# Neural-network predictions for possibly hypothetical materials (not simulated directly)

Crystal  Symmetry  Case  Method  Remark  Result
BiVO4  I41/amd  (101) surface, from the bulk band edges  ML-r²SCAN  -  valence band maximum below the vacuum level 6.2 eV
Zn₂Mg₃Se₅  I-4m2  -  ML-HSE06  -  estimated band-gap energy 3.0 eV
HfCa₂O₄  Cmmm  -  ML-r²SCAN+U  -  estimated band-gap energy 4.5 eV
monolayer GeS on Mg(10-10)  -  -  ML-r²SCAN+rVV10 with HSE06 band edges  this method failed a lab check  barrier height ΦBn 0.6 eV
Mg₂La₂Te₅  P-4m2  -  ML-GW (G0W0 from HSE06)  -  estimated band-gap energy 1.5 eV
BSb₃  Im-3  (100) facet  ML-RPBE  -  adsorption energy of CH₃ calculated with the RPBE functional 0.8 eV
Si₁₈.₆Al₁₁Mg₈.₃O₆₂ glass  -  -  ML-r²SCAN  a learned potential made the glass  estimated bandgap energy with band tails included 4.4 eV
ZnNa₂SiSe₄  I-42m  -  ML-HSE06 with spin-orbit coupling where it matters, averaged at 300 K, over all directions  -  HSE06 mean hole effective mass mh* 0.9 m₀
Cs4K9Er2Tl3Bi6O20  Cm  -  ML-r²SCAN  -  hole effective mass 2.0 m₀
MgSr₂Ge₄Si₃  P-4m2  -  ML-r²SCAN  -  ħω_p 5.3 eV
CaTiO₃/SrZrO₃ heterostructure on a (001) KTaO₃ substrate  -  -  an ML model of a dielectric-dependent hybrid + spin-orbit coupling  this method failed a lab check  valence band discontinuity ΔEv (positive if higher in CaTiO₃) 0.6 eV
solid solution of beryllium in iridium at a temperature of 600 K  -  -  ML-r²SCAN  -  free energy of solute segregation to grain boundaries -0.7 eV
SiSbSe glass (atomic ratio Si:Sb:Se = 13:46:41)  -  -  ML-r²SCAN+D3  a learned potential made the glass  estimated energy gap excluding band tails 1.3 eV
Mo₂V₂LiKO₁₂  P1  -  ML-r²SCAN+rVV10  -  shear elastic modulus 33 GPa
Ni₂CoLa₈  C2/m  (110) facet  ML-r²SCAN  -  E_surf 0.7 J m⁻²
ZrC on 3C-SiC(110)  -  -  ML-r²SCAN with HSE06 band edges  this method failed a lab check  barrier height ΦBn 0.5 eV